{"compound": "monoclinic CrW2CN2", "space_group": "C2/m, #12", "method": "ML-r2SCAN, quasi-harmonic to first order", "mean linear thermal expansion at 300 K by r2SCAN [10⁻⁶/K]": 4.8}